ML estimates.

We ran ML-r²SCAN on sodium yttrium tetrafluoride (P3, trigonal) (temperature: 300) and found that its mean lattice thermal conductivity with one isotope of each element at 300 K by the Boltzmann equation in r2SCAN is 2.2 W/(m K).
We ran ML-HSE06 on Pd3Sr8Se2O20 (C2, monoclinic) and found that its electronic permittivity is 4.0.
When plutonyl(VI) sulfate (C2/c, monoclinic) is calculated with ML-r2SCAN+rVV10, the mean electron mass is 13 m_e.
When the (010) face of Si3Ni8 (C2/m, monoclinic) is calculated with ML-r²SCAN, the work function is 4.8 eV.
We ran ML-r²SCAN on the (110) face of gadolinium orthotantalate (C2/c, monoclinic) (from the bulk band edges) and found that its ionization energy is 5.5 eV.
When the (10-10) surface of Li3Ir2 (P63/mmc) is calculated with ML-r²SCAN, the work function is 2.6 eV.
When RaLiPO4 (P31c, trigonal) is calculated with ML-HSE06, the electronic permittivity is 2.7.
When the Mo(100)/single-layer InSe junction is calculated with ML-r2SCAN+rVV10, the unrelaxed work of separation is 4.8 J/m².